# Neural-network predictions for real and hypothetical materials

ML-r2SCAN+rVV10 gives amorphous Si61Nb20Ni19 oxynitride with 6% N (remark: a learned potential made the glass) a volumetric mass density of 3.11 g/cm^3.